Learned estimates of DFT results for real and hypothetical materials:

triclinic Ga₂₂NiSn₇RhO₄₆ (P1̄) | ML-r2SCAN+U | predicted band gap 0.52 eV
triclinic C₂₂H₂₃BrN₂O₃ (P1) | ML-r2SCAN+rVV10 | predicted band gap 3.18 eV